Rough figures, taken from calculations and perturbed at random.

The approximate HSE prediction for the metastable E(-2/-3) - E_VBM of a beryllium vacancy paired with fluorine on the oxygen site in wurtzite beryllia is about 8.23 eV.
The ideal work of separation (unrelaxed) obtained with approximate r²SCAN+rVV10 for monolayer PdS2 on W(111) (remark: the sheet didn't stay whole) is 6.38 J m⁻².
Approximate r²SCAN+rVV10 with HSE06 band edges puts the conduction band lineup (LaOBr measured from LaOCl) for a LaOBr/LaOCl van der Waals heterostructure at about -0.03 eV.
Approximate dielectric-dependent hybrid+SOC predicts the valence band lineup (BaTiO3 measured from SrTiO3) for the junction between BaTiO3 and SrTiO3, coherently strained to (001)-oriented SrTiO3 to be 0.2 eV.
For a system consisting of F-43m GaAs(100) on I-42m Cu2ZnGeSe4(001), the approximate r²SCAN+rVV10 with HSE06 band edges conduction band lineup (GaAs measured from Cu2ZnGeSe4) is 1.4 eV.
